Values estimated by a neural network for real and hypothetical materials (not first-principles results)

Within ML-DFT-HSE06, CaMnMgP2 (P3m1) is found to have an estimated E_gap of 1.77 eV.

Within ML-DFT-HSE06, monoclinic BiLu2CuSe4 (C2/m, monoclinic) is found to have an estimated E_gap of 1.28 eV.

Within ML-GW (G0W0@r2SCAN), monoclinic CuPdO2 (P2/m, monoclinic) is found to have an estimated E_gap of 1.07 eV.

tetragonal V17Te24Mo2S8 (P4/mmm, tetragonal) was studied in ML-DFT-HSE06, where its estimated E_gap equals 0.00 eV.

triclinic Ni3As4O12Br2 (P-1, triclinic) was studied in ML-DFT-HSE06, where its estimated E_gap equals 3.80 eV.

BiFe(SO3)3 (Pccn) was studied in ML-DFT-HSE06, where its estimated E_gap equals 3.06 eV.

monoclinic CsAg3SeS (Cm, monoclinic) was studied in ML-DD-r2SCANH with spin-orbit coupling, where its estimated E_gap equals 1.65 eV.

Within ML-DFT-HSE06, triclinic NH4Bi(HAsO4)2 (P-1, triclinic) is found to have an estimated E_gap of 5.28 eV.

rhombohedral Nb4PbSi (R32, rhombohedral) was studied in ML-DFT-HSE06, where its estimated E_gap equals 0.00 eV.

BaCaBi4O8 (P21) was studied in ML-DFT-HSE06, where its estimated E_gap equals 3.12 eV.

Li2CdAg2GeO4 (R3) was studied in ML-DFT-HSE06, where its estimated E_gap equals 1.26 eV.

hexagonal Ti4AlC3 (P63/mmc, hexagonal) was studied in ML-DFT-HSE06, where its estimated E_gap equals 0.00 eV.